{"compound": "Yb11Se14", "space_group": "#12", "method": "ML-r2SCAN, from the Fermi surface", "average Drude plasma frequency [eV]": 0.6}